Estimates for ideal, clean interfaces

crystal	method	remark	work of separation [J/m²]
Sm(0001)/rhombohedral InSe(0001) interface	ML-predicted r²SCAN+rVV10	this method failed a lab check: work of separation	1.98
LaAsTe(101)/hexagonal BN(0001) interface	ML-predicted r²SCAN+rVV10	-	0.27
cubic La(100)/hexagonal GaN(10-10) interface	ML-predicted r²SCAN+rVV10	this method failed a lab check: work of separation	2.53
Ni2Si(100)/YNbO4(010) interface	ML-predicted r²SCAN+rVV10	this method failed a lab check: work of separation	1.3
Cs(110)/Ti3B4(001) interface	ML-predicted r²SCAN+rVV10	-	0.37
ZrRu(100)/PrPt2(111) interface	ML-predicted r²SCAN+rVV10	-	3.88
MgAg(110)/AlP(100) interface	ML-predicted r²SCAN+rVV10	this method failed a lab check: work of separation	1.34
ZrIr3(111)/KAgO(101) interface	ML-predicted r²SCAN+rVV10	this method failed a lab check: work of separation	1.67
Y2C(10-14)/WC(10-10) interface	ML-predicted r²SCAN+rVV10	-	3.14
P4/mbm Nb3B2(110) on P63/mmc Er(0001)	ML-predicted r²SCAN+rVV10	-	3.89
NiS(11-20)/In(101) interface	ML-predicted r²SCAN+rVV10	-	1.15
Cmcm AgCuS(001) on Fd-3m Si(111)	ML-predicted r²SCAN+rVV10	-	2.32
P4/mbm Nb3Si2(110) on Pm-3m PrHg(111)	ML-predicted r²SCAN+rVV10	-	2.76
MoB2(10-11)/TiB2(10-11) interface	ML-predicted r²SCAN+rVV10	-	4.61
Sc(0001) on LaGaO3(100) (orthorhombic perovskite structure)	ML-predicted r²SCAN+rVV10	this method failed a lab check: a work of adhesion's change between two substrates	3.55
Sb2Te2Se(0001)/CaMg2N2(0001) interface	ML-predicted r²SCAN+rVV10	-	0.45